| formula | space group | theory | result |
|---|---|---|---|
| ScFePd₆(3 3 1) surface | Fm3̄m | ML-DFT-r2SCAN | electron work function 4.4 eV |
| Hf2Ni2Pd | P4/mbm | ML-DFT-r2SCAN | unscreened plasma frequency 3.9 eV |